Machine-learning estimates, not calculations

Formula	Method	Remark	Work of separation [J/m²]
Ru$_5$Si$_3$(110)/Y$_2$BiO$_2$(001) junction	ML-predicted r2SCAN+rVV10	-	3.2
R-3m As(0001) on I4/mcm CuAl2(211)	ML-predicted r2SCAN+rVV10	-	0.9
ditantalum nitride (10-10)/thallium bismuth sulfide (01-12) junction	ML-predicted r2SCAN+rVV10	this method failed a lab check: work of separation	2.1
pentaniobium trisilicide (100)/titanium monosilicide (210) junction	ML-predicted r2SCAN+rVV10	-	3.6
tantalum diboride (0001)/ruthenium dioxide (101) junction	ML-predicted r2SCAN+rVV10	-	5.1
potassium(110) in contact with platinum silicide (011) (MnP type)	ML-predicted r2SCAN+rVV10	this method has passed no lab check, and failed one on pairs that react	1.4
boron phosphide (111)B/magnesium chloride (0001) junction	ML-predicted r2SCAN+rVV10	-	0.2
Pnma PtGe(001) on Pm-3m KMgF3(100)	ML-predicted r2SCAN+rVV10	this method failed a lab check: work of separation	0.4